README: all listed values are machine-learned estimates of what the stated method would give and should not be cited as calculations or measurements. Some random noise has been added.

Density functional theory with ML-estimated DFT (r2SCAN) puts the relaxed separation energy per unit area for the Mo(110)/rock salt-structured NbC(001) boundary decorated with 6.0e14 O atoms per square centimetre (remark: not checked against measurements) at 0.7 J m⁻².
For the interface between Rh(111) and rock salt-structured LiF(001) containing 1/2 ML of N (remark: this method failed a lab check: a work of adhesion's change between two substrates), the ML-estimated r2SCAN+rVV10 relaxed separation work is 0.3 J m⁻².
For the Cu(001)/TaN-terminated ε-Fe2N-structured Ta2N(-12-11) interface with H at an areal density of 6.9 nm^-2 (remark: not checked against measurements), the ML-estimated DFT (r2SCAN) work of separation after relaxation is 1.99 J m⁻².
Here the impurity-modified work of separation for the Pd(001)/wolframite-structured InTaO4(-111) interface after the addition of 9.8e14 Cl atoms per square centimetre (remark: this method failed a lab check: a work of adhesion's change between two substrates) is given by ML-estimated r2SCAN+rVV10 as 0.4 J m⁻².
Here the relaxed interfacial work of separation for the Cr(110)/N-terminated TaN(11-21) (ε-TaN type) boundary decorated with 5.7e14 Si atoms per square centimetre (remark: not checked against measurements) is given by ML-estimated DFT (r2SCAN) as about 2.4 J m⁻².
The ML-estimated DFT (r2SCAN) prediction for the relaxed separation energy per unit area of the Fe(110)/rock salt-structured NaCl(110) stack with 1/2 ML of Si between the layers (remark: not checked against measurements) is about 0.1 J m⁻².
